Compound  Space group  Method  Size of hydrostatic d [pC/N]
N₂H₇VO₅P  P2₁  ML-r2SCAN+U+rVV10 and HSE06  3.7
TaLi₃Te₂Se₂  Cmm2  ML-r2SCAN+rVV10 and r2SCAN  1.3
Ca4P2Te  I-42d  ML-r2SCAN+rVV10 and r2SCAN  0.0
CdHgSe₂  Cm  ML-r2SCAN  0.8